Machine-learning estimates, not calculations

ML-estimated r2SCAN+rVV10 run on LaRh(010) [Cmcm] on top of Ni2B(101) [I4/mcm] finished: work of separation = 3.1 J/m²
ML-estimated r2SCAN+rVV10 run on Sn(110) [I41/amd] on top of NbRu(101) [P4/mmm] finished: work of separation = 2.8 J/m²
ML-estimated r2SCAN+rVV10 run on Ag(110) [Fm-3m] on top of ScGe(010) [Cmcm] finished: work of separation = 2.1 J/m²
ML-estimated r2SCAN+rVV10 run on Ba3P4(100) [Fdd2] on top of Ba3In2O6(001) [I4/mmm] finished: work of separation = 0.7 J/m²